Estimates, from a fitted model

# ML-estimated band gap [eV]; ML-estimated melting point [kelvin]
HfTe0.19Se1.81, 0.78 1681
NaGaFeS (I-42d), 0.72 1048
BiSn2CO6, 2.9 1149
CoGe2S2N2, 2.1 1275
InAg1.75Sb5.71As0.04Se11, 0.9 822
SmRbTe2, 2.2 1540
Cs0.15Rb0.85F, 9.9 1000
LaLiGeS4, 3.2 1304